# Neural-network predictions for possibly hypothetical materials (not simulated directly)

- monoclinic RhSi3As3 in Cm, interstitial H atom: an ML model of the study of a defect (r2SCAN, against HSE06's band edges) (remark: further charges may be stable) defect formation energy (DFE) with EF at the center of the band gap, under defect-favoring growth conditions 1.43 eV
- CaC2 in I4/mmm, N on C's site, in the growth that favours it most: ML-r2SCAN with HSE06 band edges (remark: further charges may be stable) energy of defect formation with the Fermi level at the gap centre -0.85 eV
- monoclinic scandium tantalum oxide ScTaO4 in P2/c, interstitial H atom: an ML model of the study of a defect (r2SCAN, against HSE06's band edges) (remark: further charges may be stable) defect formation energy (DFE) with EF at the center of the band gap, under defect-favoring growth conditions 0.48 eV
- rhombohedral lanthanum bismuth telluride La3BiTe3 in R-3, antisite La on the Bi sublattice, growth conditions most conducive to defect formation: ML-r2SCAN with HSE06 band edges (remark: further charges may be stable) energy of defect formation with the Fermi level at the gap centre 1.79 eV